ML estimates for possibly hypothetical materials (not calculations)

crystal, symmetry, case, theory, result
Mg2BeTe3, Cc, at 300 K, ML-r²SCAN+rVV10, lattice thermal conductivity without isotope scattering 12.5 W/(m K)
Cs3Mg3Sb3As4, P1, -, ML-r²SCAN+rVV10, "isotropic average of the lattice thermal conductivity tensor at 300 K without isotopic disorder (phonon Boltzmann equation, r2SCAN meta-GGA) 0.86 W/(m K)"
Ba3In2PuO9, P-3m1, at 300 K, ML-r2SCAN, lattice thermal conductivity without isotope scattering 3.16 W/(m K)
Sr2MgRhO6, I4/m, at 300 K, ML-r²SCAN+U, lattice thermal conductivity without isotope scattering 2.56 W/(m K)